non-crystalline Al0.71Zr0.15Hf0.14O1.65 by ML-r2SCAN+rVV10 (remark: a learned potential made the glass) → density 4.71 g/cm³